Rough figures, taken from calculations and perturbed at random

Task: estimate the approximate HSE06 result for N on the O sublattice paired with substitutional Sc on the Hf site at nearest-neighbour distance in monoclinic HfO2 (remark: N_O–Sc_Hf(+4) has rearranged away from the named sites; N_O–Sc_Hf(+3) has rearranged away from the named sites).
Answer: +4/+3 thermodynamic level (from VBM) 0.99 eV

Q: What does approximate HSE06 give for Fe on Ga's site next to Zn on Ga's site in beta-Ga2O3 in C2/m?
A: The transition level for +2/+1 relative to the VBM is 0.12 eV.

Task: estimate the approximate HSE06 result for O occupying one N site immediately neighbouring the P-on-Si substitution in beta-Si3N4.
Answer: 0/-2 thermodynamic level (from VBM) 4.2 eV

Task: estimate the approximate HSE06 result for C on the N site paired with a vacancy on the N site in h-BN (remark: C_N–v_N(-1) has rearranged away from the named sites; at or just beyond a band edge in HSE06).
Answer: transition level above valence band (-1/-2) 5.7 eV

Q: What does approximate HSE06 give for C on S's site next to O on S's site in 2H-MoS2 (remark: C_S–O_S(0) has its parts in two layers; C_S–O_S(-1) has its parts in two layers)?
A: The location of ε(0/-1) above the valence band edge is 0.79 eV.

Task: estimate the approximate HSE06 result for La on Zr's site next to N on O's site in monoclinic ZrO2 in P21/c.
Answer: thermodynamic +3/+1 level above the valence band 1.86 eV

Task: estimate the approximate HSE06 result for the 1NN complex of substitutional N on the O site with a vacant O site in Hf0.5Zr0.5O2 in hafnia's polar orthorhombic form, with Hf and Zr in alternate (001) planes (remark: a level of N_O–v_O may be missing).
Answer: ε(-1/-2) − E_V 4.95 eV

Q: What does approximate HSE06 give for substitutional Hf on the Al site with a single H interstitial as its nearest neighbour in wurtzite AlN?
A: The thermodynamic 0/-1 level above the valence band is 5.23 eV.